About these data: all values are estimated by a machine-learned model of the named method and are neither calculated nor measured. Some random noise has been added.

The surrogate HSE06 hybrid DFT binding energy (neutral defects, isolated defects minus complex) for the Naᵢ-Mnᵢ associate in zinc-blende BAs is 1.1 eV.
This section concerns the (Ga_Si–Re_Ge) defect complex in zinc-blende SiGe (ordered alloy phase), whose binding energy of the complex (neutral pair from neutral constituents, > 0 is attractive) in surrogate HSE06 hybrid DFT is about -0.11 eV.
Method: surrogate r2SCAN meta-GGA; property: interfacial segregation energy (energy at the preferred interface site, taking the semiconductor interior as zero); structure: an interstitial B atom at the boundary between Si (001) and a film of HfRh (remark: an idealized interface); value: about -3.27 eV.
Result for W (110) on C-terminated W2C (110) with N at an areal density of 6.9 nm^-2 between them (remark: this method has passed no lab check, and failed one on pairs that react), surrogate r2SCAN+rVV10 level, impurity-modified work of separation: 2.6 J/m².
In the surrogate r2SCAN meta-GGA description of Se on a host lattice site located at the Ge (110)/V3Ge boundary (remark: an idealized interface), the interfacial dopant segregation energy is -2.5 eV.
Q: What is the surrogate r2SCAN+rVV10 interfacial work of separation (both surfaces relaxed, impurity retained by the one that binds it more strongly) for Os (0001) bonded to ε-TaN-type TaN (10-11) with a sheet density of 1.2e15 Mg atoms per cm² in between (remark: this method has passed no lab check, and failed one on pairs that react)? A: 2.8 J/m².
Applied to a defect pair of a titanium vacancy and sulfur at the oxygen position in antiferrodistortive SrTiO₃, surrogate HSE06 hybrid DFT gives the association energy for neutral defects (positive = bound) as 2.9 eV.
Checked the surrogate r2SCAN meta-GGA best-site segregation energy (interface minus semiconductor interior) for Sn at a site normally held by Si at the TaGe2/Si (110) interface (remark: an idealized interface) and got -0.52 eV.
The bulk-to-interface segregation energy for the B_Ge substitutional defect at the interface between Pd2Si and Ge (111) (remark: an idealized interface), according to surrogate r2SCAN meta-GGA, is about -0.55 eV.
Note on a film of Ni (001) on baddeleyite-type HfO2 (001) with an amount of O equivalent to 0.44 ML at the interface (remark: this method failed a lab check: a work of adhesion's change between two substrates): relaxed film-substrate work of separation with surrogate r2SCAN+rVV10 is 1.52 J/m².
For reference, the surrogate HSE06 hybrid DFT complex binding energy (neutral defects, positive if bound) for P(Si)–Co(Si) in zincblende SiGe (ordered alloy) is 1.69 eV.
For the Au_i defect at the interface of YZn on Si (001) (remark: an idealized interface), the surrogate r2SCAN meta-GGA best-site segregation energy (interface minus semiconductor interior) is -3.2 eV.
The relaxed interfacial work of separation that surrogate r2SCAN+rVV10 assigns to the Co (0001)/VB (111) junction incorporating 5.7e14 atoms/cm² of N (remark: this method has passed no lab check, and failed one on pairs that react) is 3.51 J/m².
With surrogate r2SCAN meta-GGA, the segregation energy per atom (most stable interface position minus a position inside the semiconductor) for S substituting for Si at the junction of Pt2Si and SiGe (001) (remark: an idealized interface) is -0.81 eV.
Checked the surrogate HSE06 hybrid DFT binding energy (positive if they attract) (between neutral defects) for the C-Bi pair (CO–BiO) in wurtzite zinc(II) oxide and got 1.5 eV.
System: As on O's site next to interstitial Ru in cubic Y2O3 (Ia-3); functional: surrogate HSE06 hybrid DFT; E<sub>b</sub> (positive means attraction) for neutral pair from neutral constituents: 4.2 eV.
Using surrogate r2SCAN meta-GGA, we find that the work of adhesion (energy per area to part the interface into relaxed surfaces, leaving the impurity where the energy is lower) for Ag (001) in contact with HfSi (111) across an interface containing 12.4 Al atoms per square nanometre (remark: not checked against measurements) is 1.95 J/m².
The surrogate HSE06 hybrid DFT binding energy of the complex (neutral pair from neutral constituents, > 0 is attractive) for H_S-Na_i in 2H-moly disulfide (P6_3/mmc) is 1.6 eV.
